## Ca2Zr12Ga36Rh15Au3 (space group R3)
ML-r²SCAN results
650 nm reflectance: 54 %

## NiNb2N3 (space group P63/mcm)
ML-r²SCAN results
650 nm reflectance: 44 %

## La2ZrSn4Pd3Rh (space group C2/m)
ML-r²SCAN results
650 nm reflectance: 51 %

## Ta2Pt2RuIrZr2 (space group P-4m2)
ML-r²SCAN results
650 nm reflectance: 50 %

## Ca5Bi2 (space group R-3m)
ML-r²SCAN results
650 nm reflectance: 35 %

## BaAuBi2 (space group Cmcm)
ML-r2SCAN+rVV10 results
650 nm reflectance: 48 %

## Lu2NiAg (space group P4/mmm)
ML-r²SCAN results
650 nm reflectance: 49 %

## Cu2Sb2Si (space group P-6m2)
ML-r²SCAN results
650 nm reflectance: 74 %

## Fe7Al3 (space group C2/m)
ML-r²SCAN results
650 nm reflectance: 57 %

## La4Mg2Cu4Ag3Pd3Au4 (space group R-3m)
ML-r²SCAN results
650 nm reflectance: 60 %

## Hf2CuZn6 (space group P6/mmm)
ML-r²SCAN results
650 nm reflectance: 56 %

## NbV4Ru5 (space group P4/mmm)
ML-r²SCAN results
650 nm reflectance: 60 %

## Sr3Ni8Ag (space group R3m)
ML-r²SCAN results
650 nm reflectance: 58 %

## La8Sc2Ge2Pd9 (space group Pmm2)
ML-r²SCAN results
650 nm reflectance: 52 %

## MgMnTiS4 (space group Imma)
ML-r²SCAN results
650 nm reflectance: 25 %

## TiW3Te6S2 (space group Pmm2)
ML-r2SCAN+rVV10 results
650 nm reflectance: 39 %